Values estimated by a neural network for materials that may not exist (not simulated directly)

Calculations on P42/mmc PtS(101) on P21/m HfS3(001) with ML-r²SCAN+rVV10 with HSE06 band edges yield a valence-band edge of PtS above that of HfS₃ of 1.17 eV.
Calculations on the NdBO₃(100)/AlPO₄(101̄0) interface with ML-r²SCAN+rVV10 with HSE06 band edges (remark: 4f levels left out) yield a valence-band edge of NdBO₃ above that of AlPO₄ of 2.71 eV.